To the reader: each result here is what a machine-learned model estimates the named functional would give, not a calculation or measurement. Some random noise has been added.

The table lists the surrogate DFT-r2SCAN interface segregation energy (lowest-energy interface site minus semiconductor bulk site) for the Si-on-Ge substitution at the Ge(111) face beneath a layer of Yb (remark: an idealized interface) as -0.2 eV.
The E_bind (positive if bound) for neutral defects that surrogate DFT-HSE06 assigns to the silver-manganese pair (Ag(Si)–Mnᵢ) in zinc-blende SiGe (an ordered alloy) is 1.92 eV.
Surrogate r2SCAN+rVV10 puts the relaxed work of adhesion for Ti2N(110) (anti-rutile structure) coated with NiAl(110), with S at a coverage of 0.33 ML at the boundary (remark: this method has passed no lab check, and failed one on pairs that react) at about 1.0 J/m2.
In the surrogate DFT-HSE06 description of a defect pair of an interstitial titanium atom and substitutional magnesium on the hafnium site (Ti_i–Mg_Hf) in o-hafnia (Pca2_1, No. 29), the binding energy of the complex for neutral defects (isolated defects minus complex) is 7.29 eV.
Method: surrogate DFT-r2SCAN; property: work of separation (relaxed, with the impurity staying on whichever surface gives the lower energy); structure: the Al(001)/HfSi2(111) (C49 structure) junction incorporating Cl at an areal density of 3.9 nm^-2 (remark: not checked against measurements); value: about 0.63 J/m2.
Method: surrogate DFT-r2SCAN; property: interfacial segregation energy (energy at the preferred interface site, taking the semiconductor interior as zero); structure: the W/Si(100) interface with the Co_i defect (remark: an idealized interface); value: about -2.0 eV.
Next is one S atom in an interstitial position at the interface of ScGe on Ge(111) (remark: an idealized interface), where surrogate DFT-r2SCAN puts the interface segregation energy (lowest-energy interface site minus semiconductor bulk site) at about -2.1 eV.
